Neural-network predictions for materials that may not exist

When TiAl2 on ZnO(000-1) is calculated with ML-r2SCAN with HSE06 band edges (remark: this method failed a lab check), the electron barrier is 0.01 eV.
We ran ML-r2SCAN with HSE06 band edges on the TiGa$_{3}$/Si(001) interface, with segregated Mg (remark: this method failed a lab check) and found that its electron barrier is 0.33 eV.
When the La$_{4}$Rh$_{3}$/Ga$_{2}$AsP(001) interface is calculated with ML-r2SCAN with HSE06 band edges (remark: this method failed a lab check), the electron barrier is 0.74 eV.
We ran ML-r2SCAN with HSE06 band edges on the VNi$_{3}$/ZnO(10$\bar{1}$0) interface (remark: this method failed a lab check) and found that its electron barrier is -0.17 eV.
When the PtAl$_{2}$/Ge(001) interface is calculated with ML-r2SCAN with HSE06 band edges (remark: this method failed a lab check), the electron barrier is 0.65 eV.
We ran ML-r2SCAN with HSE06 band edges on the ScGa/AlGaN$_{2}$(10$\bar{1}$0) interface (remark: this method failed a lab check) and found that its electron barrier is 1.66 eV.
We ran ML-r2SCAN with HSE06 band edges on the Mo$_{2}$B/BP(001) interface (remark: this method failed a lab check) and found that its electron barrier is 1.19 eV.
When the MgGa$_{2}$/3C-SiC(001) interface is calculated with ML-r2SCAN with HSE06 band edges (remark: this method failed a lab check), the electron barrier is 0.38 eV.
When the RhSn$_{2}$/β-Ga$_{2}$O$_{3}$($\bar{2}$01) interface is calculated with ML-r2SCAN with HSE06 band edges (remark: this method failed a lab check), the electron barrier is 0.64 eV.
When the ScAg/AlN(000$\bar{1}$) interface is calculated with ML-r2SCAN with HSE06 band edges (remark: this method failed a lab check), the electron barrier is 1.61 eV.
We ran ML-r2SCAN with HSE06 band edges on the PdCoO$_{2}$/F-terminated diamond(001) interface (remark: this method failed a lab check) and found that its electron barrier is 1.96 eV.
When the NbSn$_{2}$/F-terminated diamond(110) interface is calculated with ML-r2SCAN with HSE06 band edges (remark: this method failed a lab check), the electron barrier is 0.76 eV.
We ran ML-r2SCAN with HSE06 band edges on the W$_{2}$B/Si(001) interface (remark: this method failed a lab check) and found that its electron barrier is 0.49 eV.
When the Nb$_{3}$Ir/β-Ga$_{2}$O$_{3}$(100) interface is calculated with ML-r2SCAN with HSE06 band edges (remark: this method failed a lab check), the electron barrier is 0.27 eV.
We ran ML-r2SCAN with HSE06 band edges on the V$_{2}$C/GaAs(110) interface (remark: this method failed a lab check) and found that its electron barrier is 0.47 eV.
We ran ML-r2SCAN with HSE06 band edges on the YSe/GaP(110) interface (remark: this method failed a lab check) and found that its electron barrier is 1.30 eV.